Surrogate-model predictions

According to ML-HSE06, Nb_{i} migration in zinc selenide (q=+2) has a migration barrier of 1.33 eV.